Task: estimate the ML-HSE06 on a learned potential's paths result for oxygen diffusion via vacancies in La3LuO6 [Ia-3] (ion charge: -2, path: the easiest).
Answer: migration barrier 0.73 eV